Estimates for ideal, clean interfaces

Task: estimate the estimated r2SCAN+rVV10 result for cubic AlAs(110) covered by trigonal Zr5Te6(11-20) (remark: this method failed a lab check: work of separation).
Answer: work of separation 0.96 J m⁻²

Q: What does estimated r2SCAN+rVV10 give for tetragonal Th2N2Te(101) covered by rhombohedral BaSiF6(11-20)?
A: The work of separation is 0.63 J m⁻².

Q: What does estimated r2SCAN+rVV10 give for Co(0001) in contact with MoO2(−101) (remark: this method has passed no lab check, and failed one on pairs that react)?
A: The work of separation is 1.96 J m⁻².

Task: estimate the estimated r2SCAN+rVV10 result for cubic YB12(100) covered by tetragonal Y2BiO2(001).
Answer: work of separation 3.44 J m⁻²

Q: What does estimated r2SCAN+rVV10 give for orthorhombic Pd3S(001) covered by D0a TaNi3(010)?
A: The work of separation is 4.43 J m⁻².

Q: What does estimated r2SCAN+rVV10 give for CsCl-type NdZn(111) covered by fcc Cu(111)?
A: The work of separation is 2.56 J m⁻².

Q: What does estimated r2SCAN+rVV10 give for P42/mnm Ti2N(111) on I4/m Nb5Se4(110)?
A: The work of separation is 2.46 J m⁻².

Task: estimate the estimated r2SCAN+rVV10 result for orthorhombic BaI2(101) covered by perovskite LaLuO3(001).
Answer: work of separation 0.65 J m⁻²

Q: What does estimated r2SCAN+rVV10 give for cubic SiGe(110) covered by C15 ZrW2(110) (remark: this method failed a lab check: work of separation)?
A: The work of separation is 4.39 J m⁻².

Task: estimate the estimated r2SCAN+rVV10 result for rhombohedral KErS2(0001) covered by rutile IrO2(100) (remark: this method failed a lab check: work of separation).
Answer: work of separation 0.63 J m⁻²

Q: What does estimated r2SCAN+rVV10 give for TiSi2(021) (Cmcm) covered by cubic ThN(100)?
A: The work of separation is 2.31 J m⁻².

Task: estimate the estimated r2SCAN+rVV10 result for rhombohedral NaYS2(0001) covered by hexagonal Zr(0001) (remark: this method failed a lab check: work of separation).
Answer: work of separation 0.67 J m⁻²

Task: estimate the estimated r2SCAN+rVV10 result for Cmcm TiSi2(010) on I41/amd Sn(110).
Answer: work of separation 1.98 J m⁻²

Q: What does estimated r2SCAN+rVV10 give for orthorhombic LaCrO3(001) covered by cubic ScPd3(110) (remark: this method failed a lab check: work of separation)?
A: The work of separation is 2.25 J m⁻².

Q: What does estimated r2SCAN+rVV10 give for pyrite-type PdSb2(111) covered by fcc Cu(111)?
A: The work of separation is 2.25 J m⁻².

Q: What does estimated r2SCAN+rVV10 give for V(110) on ReO3(110) (rhenium trioxide structure) (remark: this method has passed no lab check, and failed one on pairs that react)?
A: The work of separation is 3.84 J m⁻².

Q: What does estimated r2SCAN+rVV10 give for hexagonal TaSi2(0001) covered by tetragonal TaO2(100)?
A: The work of separation is 2.06 J m⁻².

Task: estimate the estimated r2SCAN+rVV10 result for cubic Yb(100) covered by monoclinic Nb6C5(021).
Answer: work of separation 2.26 J m⁻²

Task: estimate the estimated r2SCAN+rVV10 result for cubic MgAl2O4(100) covered by cubic ZrRh3(100) (remark: this method failed a lab check: work of separation).
Answer: work of separation 2.71 J m⁻²

Task: estimate the estimated r2SCAN+rVV10 result for P6/mmm BaAg5(0001) on Pm-3n Nb3Pt(110).
Answer: work of separation 2.66 J m⁻²

Q: What does estimated r2SCAN+rVV10 give for Nb(110) in contact with CaMoO4(112) (remark: this method failed a lab check: a work of adhesion's change between two substrates)?
A: The work of separation is 2.02 J m⁻².

Q: What does estimated r2SCAN+rVV10 give for cubic PdCu3(100) covered by hexagonal LaGa2(0001)?
A: The work of separation is 3.09 J m⁻².

Q: What does estimated r2SCAN+rVV10 give for hexagonal PtSn(10-10) covered by cubic Fe(110)?
A: The work of separation is 2.67 J m⁻².

Q: What does estimated r2SCAN+rVV10 give for P-AuBr(001) covered by fcc Co(100) (remark: this method failed a lab check: work of separation)?
A: The work of separation is 0.88 J m⁻².

Q: What does estimated r2SCAN+rVV10 give for hexagonal LaZn5(10-10) covered by CsCl-type LiTl(110)?
A: The work of separation is 1.47 J m⁻².

Q: What does estimated r2SCAN+rVV10 give for L12 VIr3(100) covered by tetragonal Cr5B3(001)?
A: The work of separation is 7.18 J m⁻².

Task: estimate the estimated r2SCAN+rVV10 result for Ca(111) in contact with PtSi(111) (remark: this method has passed no lab check, and failed one on pairs that react).
Answer: work of separation 2.65 J m⁻²

Task: estimate the estimated r2SCAN+rVV10 result for Pt(111) in contact with YTaO4(−111) (remark: this method failed a lab check: a work of adhesion's change between two substrates).
Answer: work of separation 1.07 J m⁻²

Task: estimate the estimated r2SCAN+rVV10 result for orthorhombic Ag2SiO3(001) covered by tetragonal TaTe4(110) (remark: this method failed a lab check: work of separation).
Answer: work of separation 0.91 J m⁻²

Q: What does estimated r2SCAN+rVV10 give for γ-Sr2GeSe4(010) covered by cubic CdS(110)?
A: The work of separation is 0.82 J m⁻².

Task: estimate the estimated r2SCAN+rVV10 result for tetragonal InGaSb2(100) [zincblende (110)] covered by cubic YMg(110) (remark: this method failed a lab check: work of separation).
Answer: work of separation 1.69 J m⁻²

Task: estimate the estimated r2SCAN+rVV10 result for orthorhombic Sb2Se3(100) covered by cubic MgAg(110) (remark: this method failed a lab check: work of separation).
Answer: work of separation 0.95 J m⁻²